Estimated by a model fitted to DFT

[estimated HSE06] low quartz (SiO2), Be_i defect immediately neighbouring substitutional Zr on the Si site (remark: shallow levels aren't counted): transition level above valence band (+2/+1) = 4.72 eV
[ML-estimated HSE06] wurtzite AlN (P63mc), Mo on Al's site next to W on Al's site (remark: shallow levels aren't counted): thermodynamic charge transition level (+4/+3) from the valence band = 1.12 eV
[estimated HSE06] monoclinic ZrO2 (P21/c), Ti at a site normally held by Zr adjacent to As on the Zr sublattice (remark: shallow levels aren't counted): ε(+3/+2) referenced to the valence band edge = 0.18 eV
[ML-predicted HSE06] 4H-SiC, complex of one Mo atom in place of a host Si atom and the F_i defect at nearest-neighbour separation (remark: shallow levels aren't counted): +1/0 thermodynamic level (from VBM) = 1.15 eV
[estimated HSE06 hybrid DFT] rutile GeO2 (P42/mnm), Ba on Ge's site next to interstitial vanadium (V, which isn't a vacancy) (remark: shallow levels aren't counted): charge-state transition level (2+/+) referenced to the VBM = 0.6 eV
[ML-predicted HSE06] beta-Ga2O3 (C2/m), vacancy of Ga next to interstitial C (remark: shallow levels aren't counted): location of ε(+1/0) above the valence band edge = 1.57 eV
[ML-predicted DFT-HSE06] MgO (Fm-3m), Zr on Mg's site next to interstitial vanadium (V, which isn't a vacancy) (remark: shallow levels aren't counted): ε(+5/+4) − E_v = 1.58 eV
[ML-HSE06] 2H-MoS2, silicon substituting for sulfur beside a N_S substitution (remark: shallow levels aren't counted): ε(+1/0) above the valence band maximum = 0.05 eV